{"formula": "orthorhombic Sc6Ni5Sn", "sg": "Cmmm", "xc": "ML-r2SCAN meta-GGA", "states at the Fermi level [per eV per atom]": 0.65}
{"formula": "ScInGePt6W2", "sg": "P4/m", "xc": "ML-r2SCAN meta-GGA", "states at the Fermi level [per eV per atom]": 0.40}
{"formula": "monoclinic La2Ni2Ag3", "sg": "C2/m", "xc": "ML-r2SCAN meta-GGA", "states at the Fermi level [per eV per atom]": 0.51}
{"formula": "rhombohedral La2Zn9Cu3Ge2Pd2", "sg": "R-3", "xc": "ML-r2SCAN meta-GGA", "states at the Fermi level [per eV per atom]": 0.33}
{"formula": "Al5Ga3Fe3Ag3W6", "sg": "P-3m1", "xc": "ML-r2SCAN meta-GGA", "states at the Fermi level [per eV per atom]": 0.34}
{"formula": "tetragonal Hf6AgAuS8", "sg": "P4/m", "xc": "ML-r2SCAN meta-GGA", "states at the Fermi level [per eV per atom]": 0.32}
{"formula": "tetragonal NiAgCo2", "sg": "P4/mmm", "xc": "ML-r2SCAN meta-GGA", "states at the Fermi level [per eV per atom]": 0.68}
{"formula": "tetragonal Y4Zn27Ag2Pd4", "sg": "P4/mmm", "xc": "ML-r2SCAN meta-GGA", "states at the Fermi level [per eV per atom]": 0.38}